Calculated results with some random noise added

approximate r2SCAN gives interstitial Be diffusion in HfO2 (space group Pca21) (polar orthorhombic, charge +2) an energy barrier for diffusion (excluding formation) (along [0 0 1]) of 0.52 eV.